Surrogate-model predictions

In(101) on TaN-ended TaN(10−11) (tungsten carbide structure) by ML-estimated r2SCAN+rVV10 (remark: this method has passed no lab check, and failed one on pairs that react) → work of separation 2.08 J/m²